# Learned estimates of DFT results for real and hypothetical materials (not simulated directly)

We ran ML-r2SCAN+rVV10 with HSE06 band edges on a hexagonal MoN(10$\bar{1}$0)/rhombohedral Sb$_{2}$Te$_{2}$Se(0001) stack (remark: this method failed a lab check) and found that its hole Schottky barrier is 0.50 eV.
We ran ML-r2SCAN with HSE06's shift on non-crystalline silicon magnesium oxynitride (Mg/(Si+Mg) = 0.37, N/(N+O) = 0.06) (remark: a learned potential made the glass; this method failed a lab check) and found that its n(633 nm) is 1.587.